Estimates for ideal, clean interfaces

With ML-predicted r2SCAN+rVV10, we obtain for Pt<sub>3</sub>Si(110) on a PaAs<sub>2</sub>(001) substrate a work of separation of 2.4 J/m².